{"formula": "C6H16Cl4CoB2", "sg": "C2/c", "xc": "ML-r2SCAN+rVV10 shifted to the HSE06 gap", "refractive index at long wavelengths": 1.596}
{"formula": "Li7Si5O12", "sg": "P1", "xc": "ML-r2SCAN+U shifted to the HSE06 gap", "direct absorption at 589 nm [per μm]": 0.0}
{"formula": "AgZr3BaP3", "sg": "P3", "xc": "ML-r²SCAN", "permittivity at 633 nm (ε2)": 11.9}
{"formula": "Rh2Cu2O5", "sg": "Pna2_1", "xc": "ML-r²SCAN", "largest atomic moment [μB]": 0.61}
{"formula": "Rh3Mn13", "sg": "Amm2", "xc": "ML-r²SCAN", "magnetisation [T]": 0.274}
{"formula": "ordered Cs1.5Rb0.5KAs", "sg": "P3m1", "xc": "ML-r2SCAN+SOC", "r2SCAN gap with the coupling [eV]": 0.38}
{"formula": "TmPdOTe", "sg": "P4/nmm", "xc": "ML-r²SCAN", "elastic constant (C13) [GPa]": 55}
{"formula": "CaZrZnGeBi2S9", "sg": "R-3m", "case": "T = 300 K", "xc": "ML-r²SCAN", "median free path (heat carriers) [nm]": 20.8}
{"formula": "Cu2Fe3", "sg": "P4/mbm", "xc": "ML-r²SCAN", "reflectance (650 nm) [%]": 61.2}
{"formula": "(In2O3)0.359(Ga2O3)0.203(SnO2)0.219(SiO2)0.219 glass", "xc": "ML-r2SCAN+rVV10", "remark": "a learned potential made the glass", "mean bond length [Å]": 2.022}
{"formula": "MnRh2Cs3", "sg": "P4/mmm", "xc": "ML-r²SCAN", "states at the Fermi level [per eV per atom]": 0.617}
{"formula": "Ag3La2Ba3", "sg": "Cmcm", "xc": "ML-r²SCAN", "rms Fermi velocity [×10⁵ m/s]": 2.27}